GaScSiO5 [Cc, No. 9], neutral scandium vacancy, Sc-rich growth conditions by ML-r2SCAN+rVV10 → ΔM_net 1.31 Bohr magnetons
Ca2Ge [Pnma, No. 62], neutral germanium vacancy, Ge-rich growth conditions by ML-r2SCAN meta-GGA → ΔM_net 0.02 Bohr magnetons
GeAsSe3 [R-3, No. 148], neutral selenium vacancy, Se-rich growth conditions by ML-r2SCAN+rVV10 → ΔM_net 0.00 Bohr magnetons
HgMg11Ba [C2/m, No. 12], neutral mercury vacancy, Hg-rich growth conditions by ML-r2SCAN meta-GGA → ΔM_net 0.00 Bohr magnetons
Rh3Hf [Pm-3m, No. 221], neutral hafnium vacancy, Hf-rich growth conditions by ML-r2SCAN meta-GGA → ΔM_net -0.01 Bohr magnetons
B4N [R-3m, No. 166], neutral boron vacancy, B-rich growth conditions by ML-r2SCAN meta-GGA → ΔM_net 1.01 Bohr magnetons
AlSc2Ce3C2 [C222, No. 21], neutral scandium vacancy, Sc-rich growth conditions by ML-r2SCAN+rVV10 → ΔM_net -0.16 Bohr magnetons
Ni2GaBa16Se8O4 [P-31c, No. 163], neutral selenium vacancy, Se-rich growth conditions by ML-r2SCAN meta-GGA → ΔM_net 0.00 Bohr magnetons